* CrNbO4 [C2/m]: ML-r2SCAN+U rigidity modulus 72 GPa
* SiGe(100) covered by HfH2: ML-r2SCAN with HSE06 band edges (remark: this method failed a lab check) n-type Schottky barrier 0.49 eV
* Ni3Hf2MoO9 [C2/m]: ML-HSE06 high-frequency relative permittivity 4.85
* MgLaAsS [R3m]: ML-r2SCAN+rVV10, quasi-harmonic to first order mean linear thermal expansion coefficient at room temperature from r2SCAN 11.3 ×10⁻⁶ K⁻¹